compound & space group & theory & energy of formation [eV/atom] \\
\hline
Ge$_{11}$HfSb$_{16}$ & Pm & ML-r2SCANh & 0.04 \\